ML estimates for possibly hypothetical materials

Q: What does ML-DFT (r2SCAN) give for rhombohedral Sr-Ti-Mn compound SrTiMn₁₇ (space group No. 160)?
A: The reflectance (650 nm) is 52 %.